Estimated by a model fitted to DFT

1. film of PtCoO2 (0001) on ZnSnSb2 (110): estimated r²SCAN+rVV10 (remark: this method failed a lab check: work of separation) ideal work of separation (W_sep) 3.65 J m⁻²
2. Cmcm Pd3Te2(021) on R-3m As(0001): estimated r²SCAN+rVV10 ideal work of separation (W_sep) 0.84 J m⁻²
3. Fm-3m Al(110) on Cmcm NiB(111): estimated r²SCAN+rVV10 ideal work of separation (W_sep) 2.27 J m⁻²
4. film of Mo2N (001) on LaS (100): estimated r²SCAN+rVV10 ideal work of separation (W_sep) 1.71 J m⁻²
5. film of TaN (11-20) (P-6m2) on TlInS2 (0001): estimated r²SCAN+rVV10 (remark: this method failed a lab check: work of separation) ideal work of separation (W_sep) 0.97 J m⁻²
6. film of Pd5B2 (100) on RhF3 (01-12): estimated r²SCAN+rVV10 (remark: this method failed a lab check: work of separation) ideal work of separation (W_sep) 1.9 J m⁻²
7. film of Ge2ON2 (110) on hexagonal GaN (10-10): estimated r²SCAN+rVV10 ideal work of separation (W_sep) 2.58 J m⁻²
8. Pnma Nb2C(100) on Cmcm VB(001): estimated r²SCAN+rVV10 ideal work of separation (W_sep) 3.97 J m⁻²
9. Nb2C (01−12)–V (110) interface: estimated r²SCAN+rVV10 (remark: this method has passed no lab check, and failed one on pairs that react) separation work 4.29 J m⁻²
10. film of BiF3 (100) on BaGeF6 (11-20): estimated r²SCAN+rVV10 ideal work of separation (W_sep) 0.5 J m⁻²
11. film of TiSb2 (101) on YIr2 (110): estimated r²SCAN+rVV10 ideal work of separation (W_sep) 3.24 J m⁻²
12. film of Nd (0001) on MoSi2 (001): estimated r²SCAN+rVV10 ideal work of separation (W_sep) 3.41 J m⁻²
13. film of Ta2Si (101) on TiO (20-1): estimated r²SCAN+rVV10 ideal work of separation (W_sep) 2.69 J m⁻²
14. film of fcc Co (110) on Nb5Si3 (110): estimated r²SCAN+rVV10 ideal work of separation (W_sep) 4.31 J m⁻²
15. film of Sn (110) on RhSi (100): estimated r²SCAN+rVV10 ideal work of separation (W_sep) 1.77 J m⁻²
16. Y2SiO5 (001)–V (110) interface: estimated r²SCAN+rVV10 (remark: this method failed a lab check: a work of adhesion's change between two substrates) separation work 1.54 J m⁻²
17. P4/mmm BaNb4O6(100) on Pm-3m NdCd(100): estimated r²SCAN+rVV10 ideal work of separation (W_sep) 2.64 J m⁻²
18. P6/mmm LaGa2(10-12) on P4/mbm Ta3B2(110): estimated r²SCAN+rVV10 ideal work of separation (W_sep) 3.33 J m⁻²
19. film of Zn (0001) on Cu3Au (110): estimated r²SCAN+rVV10 ideal work of separation (W_sep) 2.48 J m⁻²
20. film of TaN (11-20) (P-62m) on TaIr3 (110): estimated r²SCAN+rVV10 ideal work of separation (W_sep) 3.36 J m⁻²
21. film of Zn (0001) on SrTl (111): estimated r²SCAN+rVV10 ideal work of separation (W_sep) 1.23 J m⁻²
22. film of TmMg (110) on HfMo2 (111): estimated r²SCAN+rVV10 ideal work of separation (W_sep) 3.52 J m⁻²
23. film of KLaO2 (10-14) on ZnGeN2 (010): estimated r²SCAN+rVV10 ideal work of separation (W_sep) 1.61 J m⁻²
24. P6/mmm ScB2(0001) on Pmn21 WTe2(001): estimated r²SCAN+rVV10 ideal work of separation (W_sep) 1.56 J m⁻²